Machine-learning estimates, not calculations

With ML-estimated r²SCAN+rVV10, we obtain for tetragonal Sn(100) deposited on monoclinic InTaO$_4$(010) (remark: this method failed a lab check: work of separation) a work of separation W$_{sep}$ of 0.73 J/m^2.

With ML-estimated r²SCAN+rVV10, we obtain for L12 CuAu$_3$(100) deposited on cubic YSe(100) a work of separation W$_{sep}$ of 2.14 J/m^2.

Calculations on P4/mbm Hf3Ge2(111) on Pmmn Cu3Al(021) with ML-estimated r²SCAN+rVV10 yield a work of separation W$_{sep}$ of 3.16 J/m^2.

Calculations on cubic Cu$_3$Au(100) deposited on B2 YAg(100) with ML-estimated r²SCAN+rVV10 yield a work of separation W$_{sep}$ of 3.39 J/m^2.

Calculations on La(001) deposited on SnO$_2$(110) with ML-estimated r²SCAN+rVV10 (remark: this method failed a lab check: a work of adhesion's change between two substrates) yield a work of separation W$_{sep}$ of 3.47 J/m^2.

Calculations on trigonal NiTe$_2$(0001) deposited on hexagonal WC(10$\bar{1}$0) with ML-estimated r²SCAN+rVV10 yield a work of separation W$_{sep}$ of 1.03 J/m^2.

With ML-estimated r²SCAN+rVV10, we obtain for C15 YPt$_2$(110) deposited on C15 HfMo$_2$(110) a work of separation W$_{sep}$ of 4.73 J/m^2.

Calculations on hexagonal Hf$_5$Si$_3$(10$\bar{1}$0) deposited on hexagonal ZrB$_2$(0001) with ML-estimated r²SCAN+rVV10 yield a work of separation W$_{sep}$ of 5.36 J/m^2.

Calculations on Ccce AuSn4(110) on Cmcm TlI(001) with ML-estimated r²SCAN+rVV10 (remark: this method failed a lab check: work of separation) yield a work of separation W$_{sep}$ of 0.42 J/m^2.

With ML-estimated r²SCAN+rVV10, we obtain for P63/mmc Os(10-10) on Fm-3m HfB12(100) a work of separation W$_{sep}$ of 5.01 J/m^2.

With ML-estimated r²SCAN+rVV10, we obtain for hexagonal NiAs(10$\bar{1}$0) deposited on β-Mo$_2$N(001) a work of separation W$_{sep}$ of 2.21 J/m^2.

With ML-estimated r²SCAN+rVV10, we obtain for 1T-PdTe$_2$(0001) deposited on cubic BAs(110) (remark: this method failed a lab check: work of separation) a work of separation W$_{sep}$ of 0.62 J/m^2.

With ML-estimated r²SCAN+rVV10, we obtain for Fm-3m InTe(100) on Pm-3m FeNi3(100) a work of separation W$_{sep}$ of 2.06 J/m^2.

Calculations on cubic SrPd$_2$(111) deposited on perovskite YScO$_3$(110) with ML-estimated r²SCAN+rVV10 (remark: this method failed a lab check: work of separation) yield a work of separation W$_{sep}$ of 1.72 J/m^2.

Calculations on cubic HfN(100) deposited on tetragonal MnGa(001) with ML-estimated r²SCAN+rVV10 yield a work of separation W$_{sep}$ of 2.62 J/m^2.

Calculations on R-3m MoB2(10-11) on I4/mcm Hf2Si(101) with ML-estimated r²SCAN+rVV10 yield a work of separation W$_{sep}$ of 4.06 J/m^2.